| compound | symmetry | case | method | solution energy referenced to the solute's elemental chemical potential [eV] |
|---|---|---|---|---|
| Hf | P63/mmc | dilute Zn solute | ML-DFT-r2SCAN | 0.03 |